In3Cd2Zr5Ba5 (R-3m) was studied in ML-r2SCAN meta-GGA, where its ΔH_f equals -0.20 eV/atom.

C20H20AgF6N4Sb (I-4) was studied in ML-HSE06 hybrid DFT, where its estimated bandgap energy equals 4.06 eV.

Within ML-r2SCAN with HSE06 band edges, c-BN(110) covered by TiCo3 (remark: this method failed a lab check) is found to have a Schottky barrier to the conduction band of 3.12 eV.

In diffusing interstitially in ordered In0.75Ga0.25P (I4/mcm) (ion charge: 3, path: the easiest) was studied in ML-r2SCAN+rVV10 on a learned potential's paths, where its migration barrier E_m equals 0.64 eV.

Within ML-r2SCAN+rVV10 with HSE06 band edges, I substituting for S (I(S)) in HfZnCdS4 (Imma) (in the growth that favours it most) (remark: further charges may be stable) is found to have a formation energy (E_F = E_g/2) of 0.22 eV.

the a-SiO2/a-HfO2 heterostructure with a ternary oxide interlayer of 75 cation% V and 25 cation% Bi was studied in ML-r2SCAN meta-GGA (remark: a learned potential made the glass; this method failed a lab check; the HfO2 is largely crystalline), where its change in threshold voltage equals -0.370 V.

Within an ML model of the study of a defect (r2SCAN+rVV10, against HSE06's band edges), interstitial H in In2SbP (I-42d) (remark: further charges may be stable) is found to have a defect formation energy at mid-gap under the most favorable growth conditions of 1.48 eV.

V6AsP (Pm-3) was studied in ML-r2SCAN meta-GGA, where its ħω_p equals 2.88 eV.

Within ML-r2SCAN+rVV10, P4mm BaTiO3(100) grown on P-4m2 Si3Ge(112) [diamond structure (110)] (remark: this method failed a lab check) is found to have an interface separation energy of 1.50 J/m^2.

ordered Rb1.5K1.5Rh (P3m1) was studied in ML-HSE06 hybrid DFT, where its estimated bandgap energy equals 0.21 eV.

NiH6C4O4 (P21/m) was studied in ML-r2SCAN+rVV10, where its ΔH_f equals -0.66 eV/atom.

Within ML-r2SCAN+rVV10, a neutral H vacancy (V(H)) in Be2H6FAgN7 (P21/c) (H-rich) is found to have a ΔE_f of 1.49 eV.

Interstitial Ga in LaGaWO6 (P21/m) was studied in ML-r2SCAN+rVV10 with HSE06 band edges (remark: further charges may be stable), where its (0/+1) defect level above the top of the valence band equals 3.86 eV.

BaSO3 (Pnma) was studied in ML-r2SCAN meta-GGA, where its static dielectric constant ε_0 equals 9.2.

Bi4CaO9 (P212121) was studied in ML-r2SCAN meta-GGA, where its static dielectric constant ε_0 equals 22.4.

In8Ba8O19 (Cm) was studied in ML-r2SCAN meta-GGA, where its average electron effective mass equals 0.55 m0.

CoFe8Al3Zr2 (R-3m) was studied in ML-r2SCAN meta-GGA, where its room-temperature resistivity equals 46.4 uOhm cm.

BL TaRuS4 was studied in ML-r2SCAN+rVV10 (remark: this method failed a lab check), where its separation work equals 0.364 J/m^2.

GaAs(001) covered by ScAu was studied in ML-r2SCAN with HSE06 band edges (remark: this method failed a lab check), where its Schottky barrier to the conduction band equals 0.32 eV.

Within ML-r2SCAN+rVV10, amorphous Hf41La39In15Ti5 oxide (remark: a learned potential made the glass) is found to have a tensile modulus of 106 GPa.

the junction between InP0.4375As0.5625 and Hg0.5Cd0.5S0.9375Se0.0625 on AlAs0.375Sb0.625(001) was studied in ML-HSE06 + SOC (remark: this method failed a lab check), where its barrier height for electrons going from the first layer to the second layer equals -0.36 eV.

ordered Mg0.5Zn0.5Cu2SnTeS3 (P21/c) (carriers: holes) was studied in ML-HSE06 with spin-orbit coupling where it matters, averaged at 300 K, over all directions, where its average hole effective mass (HSE06) equals 0.79 m0.

Within ML-r2SCAN meta-GGA, Hf2Ta2N5 (C2/m) is found to have an estimated bandgap energy of 0.00 eV.

La2Hf4V9Rh3 (P4/nmm) was studied in ML-r2SCAN meta-GGA, where its estimated bandgap energy equals 0.00 eV.

amorphous Ge41P13Se27In19 was studied in ML-r2SCAN+rVV10 (remark: a learned potential made the glass), where its energy of formation equals -0.15 eV/atom.

TiMg2C6N8 (Pbcn) was studied in ML-r2SCANh, where its estimated bandgap energy equals 1.81 eV.

TaCeO4I (P21/m) was studied in ML-r2SCAN+U, where its estimated bandgap energy equals 0.48 eV.

Within ML-r2SCAN meta-GGA, MoVCr3 (P21/m) is found to have an estimated bandgap energy of 0.00 eV.

BeTe(001) covered by Nb6C5 was studied in ML-r2SCAN meta-GGA, where its interface energy E_int equals 1.35 J/m^2.

Within ML-r2SCAN+rVV10, ordered Rb0.5K0.5BeCl3 (C2/c) is found to have an estimated bandgap energy of 6.33 eV.

Within ML-r2SCAN meta-GGA, amorphous Se57Al30Ti13 oxide (remark: a learned potential made the glass) is found to have an estimated band gap including tail states of 2.98 eV.

Within ML-r2SCAN+rVV10 with HSE06 band edges, In(101) on β-silicon nitride-structured Si3N4(10−10) is found to have a Schottky barrier to the conduction band of 3.40 eV.